Approximate values: calculated results with some random noise added.

The predicted energy with respect to the main interfacial site when replacing gallium in the first atomic layer of In0.5Ga0.5P for Ga- or In-site Mg at the In0.5Ga0.5P-on-GaAs(001) interface (incorporated dose: 1.56x10^14 at/cm2), using approximate DFT (r2SCAN), is about 0.0 eV.
The predicted relative energy (Si site in bulk-like Si0.5Ge0.5 vs. main interface site) for the Si0.5Ge0.5/Si(110) heterostructure with an interfacial Ge or Si atom replaced by Be (incorporated dose: 1.19x10^14 at/cm2) (remark: the alloy is an ordered stand-in), using approximate DFT (r2SCAN), is -0.1 eV.
Question: For interstitial O at the Ge/Si(110) interface (incorporated dose: 1.59x10^14 at/cm2), what is the energy of the interstitial configuration in the interior of germanium, measured from the primary interface site in approximate hybrid DFT (HSE06)? Answer: 1.60 eV.
At the approximate DFT (r2SCAN) level, the solute energy relative to the main interface site (Si site, third atomic layer on the Si side) for GaP on Si(001) with S incorporated on Si sites at the interface (incorporated dose: 1.69x10^14 at/cm2) is about 0.36 eV.
As for interstitial H at the Ge/Si(111) interface (incorporated dose: 1.95x10^14 at/cm2), the energy of an interstitial at the interface relative to the main interface site with approximate hybrid DFT (HSE06) comes out at 0.02 eV.
The entry for Al- or Ga-site Si at the Al0.25Ga0.75As-on-GaAs(001) interface (incorporated dose: 1.56x10^14 at/cm2) records the approximate DFT (r2SCAN) energy for Ga-site substitution in the seventh GaAs atomic plane with respect to the main interfacial site as about -0.02 eV.
Approximate hybrid DFT (HSE06) puts the energy with respect to the main interfacial site when replacing arsenic in the first atomic layer of GaAs for As- or P-site Bi at the In0.5Ga0.5P-on-GaAs(001) interface (incorporated dose: 1.56x10^14 at/cm2) at about 0.0 eV.
The energy with respect to the main interfacial site when replacing germanium in the first atomic layer of Si0.25Ge0.75 for P_Ge or P_Si at the Ge/Si0.25Ge0.75(001) heterointerface (incorporated dose: 1.59x10^14 at/cm2) (remark: the alloy is an ordered stand-in), according to approximate DFT (r2SCAN), is 0.0 eV.
For reference, the approximate hybrid DFT (HSE06) relative energy (Ge site in bulk-like Si0.5Ge0.5 vs. main interface site) for the Si0.5Ge0.5/Si(110) heterostructure with an interfacial Ge or Si atom replaced by P (incorporated dose: 1.19x10^14 at/cm2) (remark: the alloy is an ordered stand-in) is 0.00 eV.
System: an interstitial Cu atom at the GaAs-on-Ge(001) interface (incorporated dose: 1.55x10^14 at/cm2) (remark: another sort of site lies lower); functional: approximate DFT (r2SCAN); substitutional impurity energy in the bulk of the germanium, referenced to the principal interfacial site: -0.44 eV.
In approximate DFT (r2SCAN), the energy change on moving the impurity from the main interface site to a substitutional site in the second atomic layer of Si associated with substitutional Be on Ge or Si sites at the Ge/Si(001) interface (incorporated dose: 1.69x10^14 at/cm2) is about 0.72 eV.
